Machine-learning estimates, not calculations

With estimated HSE06, we obtain for Cd_int carrying total charge +2 in SnO2 (rutile) a migration energy of 0.16 eV.